Estimates, from a fitted model

# ML-estimated elastic stiffness constant C12 [GPa]; ML-estimated thermal conductivity [W m⁻¹ K⁻¹]
Ti1.17Ag1.83AlC2, 95 8.5
Li2SeBr6, 11.8 0.64
CdSiF6, 10.0 3.08
calcium zinc oxide Ca12Zn17O29, 80 5.4
Ca3La2, 17.6 10.4
nickel oxide Ni2O, 140 23.9
europium barium oxide Eu0.98Ba0.02O, 42.0 2.43
intermetallic Ho0.11V0.89, 93 12.0
Be2.925Ca0.081Mg0.0676Co0.0014Al1.9Si3O12, 122 7.7
molybdenum arsenide Mo3As7 [Im-3m, #229], 95 7.7
intermetallic DyAl3, 45.9 47.6
europium barium oxide Eu0.88Ba0.12O, 42.7 1.80
intermetallic Fe3.09Ni0.91, 123 64
HfCo3, 162 31.1
intermetallic CrGaPt, 150 11.5
intermetallic Ir0.1Pt0.9, 223 45.2